Estimated by a model fitted to DFT

[ML-r²SCAN+rVV10] monoclinic NbAs2 (001) with a tetragonal Hf5Te4 (110) overlayer: W_sep = 1.66 J/m2
[ML-r²SCAN+rVV10] monoclinic Ir4Si5 (001) with a WC-type ZrTe (10-10) overlayer: W_sep = 1.09 J/m2
[ML-r²SCAN+rVV10] cubic CoSi2 (111) with a hexagonal Sr (0001) overlayer: W_sep = 2.11 J/m2
[ML-r²SCAN+rVV10] fluorite-type PtIn2 (111) with a hexagonal Mg (0001) overlayer: W_sep = 1.37 J/m2
[ML-r²SCAN+rVV10] Ir(001) on CaCO3(10−14) (calcite structure) (remark: this method failed a lab check: a work of adhesion's change between two substrates): W_sep = 0.9 J/m2
[ML-r²SCAN+rVV10] P4/mmm MnIr(112) on P63/mmc TlInS2(0001) (remark: this method failed a lab check: work of separation): W_sep = 1.02 J/m2
[ML-r²SCAN+rVV10] tetragonal Sr3Ti2O7 (001) with a cubic LaN (100) overlayer: W_sep = 1.82 J/m2
[ML-r²SCAN+rVV10] P63/mmc MoTe2(0001) on I-42m Cu2HgSiTe4(001): W_sep = 0.34 J/m2
[ML-r²SCAN+rVV10] hexagonal Ru (10-11) with a L10 MnPt (101) overlayer: W_sep = 4.55 J/m2
[ML-r²SCAN+rVV10] R-3m RbTbS2(10-14) on Cmcm BaCu4S3(011): W_sep = 0.8 J/m2
[ML-r²SCAN+rVV10] P63/mmc Mg(0001) on I4/mcm Hf2Si(211): W_sep = 2.14 J/m2
[ML-r²SCAN+rVV10] AuCu3-type TmIn3 (100) with a hexagonal Ti2InN (10-10) overlayer: W_sep = 1.59 J/m2
[ML-r²SCAN+rVV10] orthorhombic BaZnOS (010) with an orthorhombic YGe3 (010) overlayer (remark: this method failed a lab check: work of separation): W_sep = 0.93 J/m2
[ML-r²SCAN+rVV10] tetragonal Hf3Te2 (001) with a CsCl-type TmTl (111) overlayer: W_sep = 1.04 J/m2
[ML-r²SCAN+rVV10] C15 ZrW2 (111) with a hexagonal Pt2Si3 (0001) overlayer: W_sep = 4.46 J/m2
[ML-r²SCAN+rVV10] cubic YB12 (100) with a B2 YAg (100) overlayer: W_sep = 3.82 J/m2
[ML-r²SCAN+rVV10] rhombohedral FeBO3 (10-14) with a cubic GaN (100) overlayer: W_sep = 2.67 J/m2
[ML-r²SCAN+rVV10] tetragonal Hf2Si (101) with a hexagonal Nd (0001) overlayer: W_sep = 2.64 J/m2
[ML-r²SCAN+rVV10] orthorhombic TlF (001) with a tetragonal TiH2 (101) overlayer (remark: this method failed a lab check: work of separation): W_sep = 0.77 J/m2
[ML-r²SCAN+rVV10] tetragonal Ca4Sb2O (001) with a fcc Ag (110) overlayer (remark: this method failed a lab check: work of separation): W_sep = 1.05 J/m2
[ML-r²SCAN+rVV10] tetragonal YSi2 (001) with a cubic Ba3SnO (110) overlayer: W_sep = 1.05 J/m2
[ML-r²SCAN+rVV10] hexagonal MgB2 (0001) with a cubic Ti2C (111) overlayer: W_sep = 8.46 J/m2
[ML-r²SCAN+rVV10] Pm-3m ThRh3(100) on P63/mmc Nb2GaC(0001): W_sep = 5.62 J/m2
[ML-r²SCAN+rVV10] ferroelectric orthorhombic HfO2 (100) with an orthorhombic antiperovskite Sr3SiO (010) overlayer: W_sep = 1.49 J/m2